Surrogate-model predictions for known or invented materials.

According to ML-DFT-r2SCAN, the (310) facet of tetragonal Na4 O5 Ta1 (I4/m) has a surface energy per unit area of 0.5 J/m².

According to ML-r²SCAN+rVV10, I-42d CdGeAs2(110) on P63mc ZnO(10-10) (remark: this method failed a lab check) has an interface separation energy of 1.0 J/m².

According to ML-DFT-HSE06, rhombohedral As4 Cr1 Ge4 Se1 (R3m) has an estimated VBM–CBM gap of 0.0 eV.

According to ML-r²SCAN+rVV10, P-3m1 SrMg2N2(0001) on I4/mmm Ba4As2O(001) (remark: this method failed a lab check) has an interface separation energy of 0.7 J/m².